Surrogate-model predictions

Na2Se(111) on top of TlInSe2(100) by ML-predicted r2SCAN+rVV10 -> work of separation W_sep 0.2 J/m2
C2/m Gd3BiO3(20-1) on P63/mmc YSF(0001) by ML-predicted r2SCAN+rVV10 -> work of separation W_sep 1.6 J/m2
NbGe2(0001) on top of MgBr2(0001) by ML-predicted r2SCAN+rVV10 (remark: this method failed a lab check: work of separation) -> work of separation W_sep 0.4 J/m2
TiAl(101) in contact with B-terminated aluminium diboride-structured VB2(0001) by ML-predicted r2SCAN+rVV10 (remark: this method has passed no lab check, and failed one on pairs that react) -> work of separation W_sep 4.9 J/m2
NbC(100) on top of ScPt3(110) by ML-predicted r2SCAN+rVV10 -> work of separation W_sep 3.1 J/m2
BaMoO3(110) on top of Si(100) by ML-predicted r2SCAN+rVV10 (remark: this method failed a lab check: work of separation) -> work of separation W_sep 2.7 J/m2
NbTe4(100) on top of Ni3B(001) by ML-predicted r2SCAN+rVV10 -> work of separation W_sep 1.8 J/m2
Cmcm LaRh(001) on Pnma LaGaO3(110) by ML-predicted r2SCAN+rVV10 (remark: this method failed a lab check: work of separation) -> work of separation W_sep 2 J/m2